Estimated by a model fitted to DFT

[surrogate r2SCAN meta-GGA] CdTe (F-43m), interstitial Mn (Mn_i) diffusion, zinc-blende, charge state +3: migration barrier = 0.88 eV
[ML-predicted HSE06 hybrid DFT] monoclinic ZrO2 (P21/c), interstitial C next to interstitial Cu (remark: shallow levels aren't counted): transition level ε(6+/5+) measured from the VBM = 1.4 eV
[ML-predicted HSE06 hybrid DFT] hexagonal GaN, P–H complex (P_Ga–H_i): pairing energy (Fermi level at the conduction band minimum, positive if bound) = 1.5 eV
[ML-HSE06 hybrid DFT] wurtzite ZnO (P63mc), C on Zn's site next to Mg on Zn's site: pairing energy (C_Zn^•• + Mg_Zn^× ⇌ (C_Zn–Mg_Zn)^••, positive if bound) = 0.16 eV
[estimated r2SCAN meta-GGA] TiC (Fm-3m), diffusion of the Ge_Ti-V_Ti complex, rock-salt: migration barrier = 4.81 eV
[estimated HSE06 hybrid DFT] anatase TiO2, interstitial Li complexed with interstitial vanadium (remark: shallow levels aren't counted): transition level ε(4+/3+) measured from the VBM = 2.61 eV
[estimated HSE06 hybrid DFT] A-type La2O3, Se–Cr complex (Se_O–Cr_i): pairing energy (Se_O^× + Cr_i′ ⇌ (Se_O–Cr_i)′, positive if bound) = 0.54 eV
[estimated r2SCAN meta-GGA] WSe2 (P63/mmc), interstitial Ti (Ti_i) diffusion, bulk 2H, charge state +2: migration barrier = 1.49 eV
[ML-HSE06 hybrid DFT] alpha-Al2O3 (R-3c), S on O's site next to interstitial F (remark: shallow levels aren't counted): transition level ε(3+/2+) measured down from the CBM = 6.83 eV
[ML-HSE06 hybrid DFT] HfZrO4 (Pc), Zn–O complex (Zn_Zr–O_i), compositionally ordered alloy (remark: shallow levels aren't counted): transition level ε(4−/6−) measured from the VBM = 5.57 eV
[estimated HSE06 hybrid DFT] BeO (P63mc), diffusion of the Ta_Be-V_Be complex, wurtzite, charge state -2: migration barrier = 2.45 eV
[ML-predicted HSE06 hybrid DFT] InGaZnO4 (P2/m), La–Sb complex (La_Ga–Sb_Zn), compositionally ordered alloy: pairing energy (neutral defects, positive if bound) = 0.14 eV
[estimated HSE06 hybrid DFT] monoclinic Ga2O3, Ca–vacancy complex (Ca_Ga–V_Ga): pairing energy (neutral defects, positive if bound) = 1.84 eV
[ML-predicted HSE06 hybrid DFT] tetragonal SrTiO3, Be–Mg complex (Be_Sr–Mg_Ti): pairing energy (Be_Sr^× + Mg_Ti^× ⇌ (Be_Sr–Mg_Ti)^×, positive if bound) = 0.54 eV
[surrogate HSE06 hybrid DFT] α-quartz SiO2, Te–C complex (Te_O–C_i) (remark: shallow levels aren't counted): transition level ε(−/2−) measured from the VBM = 5.96 eV
[surrogate HSE06 hybrid DFT] zinc-blende AlAs, N–Si complex (N_As–Si_Al): pairing energy (N_As^× + Si_Al^• ⇌ (N_As–Si_Al)^•, positive if bound) = -0.12 eV
[estimated HSE06 hybrid DFT] SiC (P63mc), diffusion of the Co_C-V_C complex, 4H, charge state -1: migration barrier = 4.19 eV
[ML-HSE06 hybrid DFT] hexagonal GeO2, Na–Ti complex (Na_Ge–Ti_Ge): pairing energy (Na_Ge′ + Ti_Ge^× ⇌ (Na_Ge–Ti_Ge)′, positive if bound) = 0.81 eV
[ML-r2SCAN meta-GGA] W (Im-3m), diffusion of the K_W-V_W complex, bcc: migration barrier = 2.21 eV
[surrogate HSE06 hybrid DFT] rutile SnO2 (P42/mnm), As on O's site next to Si on Sn's site (remark: shallow levels aren't counted): transition level ε(+/0) measured from the VBM = 2.1 eV
[ML-predicted HSE06 hybrid DFT] ferroelectric orthorhombic HfO2, Zr–Ni complex (Zr_Hf–Ni_i): pairing energy (Zr_Hf^× + Ni_i^• ⇌ (Zr_Hf–Ni_i)^•, positive if bound) = 0.04 eV
[ML-estimated HSE06 hybrid DFT] h-BN (P63/mmc), C–Sc complex (C_B–Sc_B): pairing energy (C_B′ + Sc_B′ ⇌ (C_B–Sc_B)′′, positive if bound) = 0.97 eV
[surrogate HSE06 hybrid DFT] diamond cubic Si (Fd-3m), Ge–Pd complex (Ge_Si–Pd_Si) (remark: shallow levels aren't counted): transition level ε(0/−) measured from the VBM = 0.94 eV
[ML-HSE06 hybrid DFT] zinc-blende SiGe (F-43m), Cu–Si complex (Cu_i–Si_i), compositionally ordered alloy: pairing energy (Cu_i′ + Si_i^× ⇌ (Cu_i–Si_i)′, positive if bound) = 1.04 eV